Formula, Symmetry, Method, Remark, Result
glassy TiInSbSe (atomic ratio Ti:In:Sb:Se = 30:10:12:48), -, ML-r²SCAN+rVV10, a learned potential made the glass, Young's modulus E 43.4 GPa
Ni2ZrO4, Pc, ML-r²SCAN+U, -, average electron effective mass 6.6 m0